These calculated values have been blurred a little, so none is exact

Q: What does approximate HSE06 give for Lu on Hf's site next to a vacancy of O in monoclinic HfO2 (P21/c)?
A: The E_bind ((Lu_Hf–Vac_O)⁺ formed from Lu_Hf⁻ + Vac_O²⁺, positive means attraction) is 0.7 eV.